Compound  Symmetry  System  Theory  Result
S6Sn2Zr  C2/m  T = 300 K  ML-r²SCAN+rVV10  isotopically pure κ_ph 5.8 W/(m·K)
ordered NiTe0.5Se0.5  Pmma  -  ML-HSE06+D3  predicted VBM–CBM gap 0.00 eV